Machine-learning estimates, not calculations

formula	space group	system	method	result
MoS2	P63/mmc	+4 state of interstitial W atoms, bulk 2H	ML-estimated r2SCAN	activation energy for migration 1.45 eV
LaAlO3	R-3c	interstitial Au diffusion, rhombohedral, charge +1	ML-r2SCAN	migration barrier 1.13 eV
rutile SnO2	-	Re_i in the +2 charge state	ML-predicted HSE06	migration barrier 1.49 eV
SrTiO3	-	F on interstitial sites in the -1 charge state, tetragonal	ML-HSE06	migration enthalpy 0.98 eV
Y2O3	-	diffusing B interstitials with charge -1, bixbyite	ML-estimated HSE06	rate-limiting migration barrier 1.79 eV
zinc-blende ZnSe	-	W interstitial [+1]	estimated r2SCAN	diffusion barrier 1.04 eV
wurtzite GaN	-	vacancy-assisted Te on N sites (with V_N) carrying total charge -2	ML-estimated r2SCAN	hopping barrier for long-range diffusion 4.56 eV
TiN	Fm-3m	vacancy-mediated Zr_N (V_N partner), rock-salt	ML-predicted r2SCAN	diffusion barrier 3.76 eV
BN	-	Cu_i, q = -1, hexagonal	ML-predicted r2SCAN	energy barrier for diffusion (excluding formation) 0.14 eV
SiC	F-43m	C-site As with an adjacent C vacancy in charge state 0, 3C	ML-predicted r2SCAN	diffusion barrier 4.72 eV
GeO2	P42/mnm	Sb_Ge + V_Ge complex, q = -3, rutile	surrogate r2SCAN	migration energy 3.14 eV
NiSi2	Fm-3m	vacancy-mediated Mo diffusion, fluorite-type, on Si's site, paired with a vacancy of Si	ML-predicted r2SCAN	rate-limiting migration barrier 1.92 eV
hexagonal La2O3	-	P_int [+3]	surrogate r2SCAN	migration barrier 1.88 eV
ZnO	-	Y_Zn–V_Zn pair carrying total charge -1, wurtzite	ML-predicted HSE06	migration enthalpy 1.32 eV
Cu2O	Pn-3m	cobalt migration by the interstitial mechanism, cuprite, charge 0	ML-estimated HSE06	energy barrier for diffusion (excluding formation) 0.58 eV
SiGe	F-43m	migration of interstitial Al, ordered zinc-blende, charge +3	estimated r2SCAN	migration energy 0.92 eV
Al2O3	R-3c	Nb atom at an interstitial site with charge +3, corundum	ML-predicted HSE06	hopping barrier for long-range diffusion 3.38 eV
YOF	R-3m	interstitial As diffusion, rhombohedral, charge +3	ML-r2SCAN	long-range migration barrier 1.54 eV
BeO	P63mc	migration of interstitial As, wurtzite, charge +1	ML-predicted r2SCAN	rate-limiting migration barrier 1.26 eV
ZrO2	P21/c	interstitial Ru carrying total charge +2, monoclinic	ML-HSE06	diffusion barrier 3.45 eV
LiTaO$_3$	No. 161	vanadium interstitial migration, rhombohedral, q=+5	ML-estimated r2SCAN meta-GGA	migration barrier 3.16 eV
Ag	Fm-3m	vacancy-mediated calcium diffusion, fcc, on Ag's site, paired with a vacancy of Ag	ML-estimated r2SCAN	rate-limiting migration barrier 0.75 eV
ZrSiO4	-	interstitial As atoms carrying total charge +1, zircon-type	ML-predicted r2SCAN	migration barrier 0.55 eV
Ge	Fd-3m	+2 state of Ba interstitial, diamond-cubic	estimated r2SCAN	activation energy for migration 1.36 eV
InGaZnO4	P2/m	+3 state of interstitial Co atoms, ordered crystalline	ML-HSE06	migration barrier 1.15 eV
HfO2	P21/c	Ba interstitial in the +2 charge state, monoclinic	surrogate r2SCAN	rate-limiting migration barrier 2.17 eV
garnet Y3Al5O12	-	0 state of Hf on interstitial sites	estimated HSE06	diffusion barrier 1.14 eV
Ir	-	F_int, fcc	ML-estimated r2SCAN	migration barrier 0.55 eV
Ga2O3	C2/m	Bi migration by the interstitial mechanism, β-phase, charge +3	ML-r2SCAN	energy barrier for diffusion (excluding formation) 1.16 eV
BAs	F-43m	interstitially diffusing Hf in charge state +2, zinc-blende	estimated r2SCAN	migration enthalpy 2.42 eV
Si	-	Hf(i) in the +2 charge state, diamond-cubic	ML-estimated r2SCAN	migration energy 2.02 eV
ZrN	-	K on Zr moving with a neighbouring V_Zr, rock-salt	estimated r2SCAN	long-range migration barrier 3.27 eV